At the ML-r2SCAN+rVV10 level, amorphous Si0.56Hf0.44O0.8N0.8 (remark: a learned potential made the glass) shows a formation energy of -2.26 eV/atom.

According to ML-r2SCAN+rVV10, amorphous C24N24Si26B26 (ρ = 2.899 g/cm³) (remark: a learned potential made the glass) has a formation energy of -0.28 eV/atom.